Ba2SrCr2O6 [I4/mmm] by ML-r2SCAN+U -> hole effective mass 3.2 m_0
non-crystalline Si-doped HfO2 (14 cation % Si) by ML-r2SCAN with HSE06's shift (remark: a learned potential made the glass; this method failed a lab check) -> predicted E_Tauc 5.6 eV
Ag12SbAs3O16 [P-1] by ML-DFT-r2SCAN -> average electron effective mass 0.4 m_0
stack with a mixed oxide of silver (50%) and neodymium (50%) between amorphous SiO2 and amorphous HfO2 by ML-DFT-r2SCAN (remark: a learned potential made the glass; this method failed a lab check; the HfO2 is largely crystalline) -> threshold voltage shift -0.85 V
Au3Ag2Ge [Cmmm] by ML-DFT-r2SCAN -> predicted bandgap 0.0 eV
Sn3B2O6 [C2/m] by ML-r2SCAN+rVV10 -> hole effective mass 1.5 m_0
Ag2Nb4O7(GeO3)4 [P-1] by ML-DFT-r2SCAN -> elastic shear modulus 47 GPa
monolayer GeS on As(01-12) by ML-r2SCAN+rVV10 -> unrelaxed W_sep 0.4 J m-2
CoCrLuSi2 [P4/nmm] by ML-DFT-r2SCAN -> elastic shear modulus 83 GPa
non-crystalline Hf-Co-H (10 at.% Co and 6 at.% H, balance Hf, ρ = 1.783 g/cm³) by ML-r2SCAN+rVV10 (remark: a learned potential made the glass) -> formation energy 0.0 eV per atom
amorphous Sr52Bi48 oxide by ML-DFT-r2SCAN (remark: a learned potential made the glass) -> dielectric constant κ (static) 16
non-crystalline Ge-S-Te-Sb (26 at.% S, 17 at.% Te and 10 at.% Sb, balance Ge) by ML-r2SCAN+rVV10 (remark: a learned potential made the glass) -> mass density 4.7 g/cc